# Output of a DFT surrogate for real and hypothetical materials (not simulated directly)

Ta6W5Au (space group Immm) by ML-DFT-r2SCAN -> ε2^inter(1.25 eV) 41.3